Surrogate-model predictions

Crystal, Theory, Work of separation [J/m²]
IrO2 (100) with a Bi (01-12) overlayer, estimated r2SCAN+rVV10, 1.6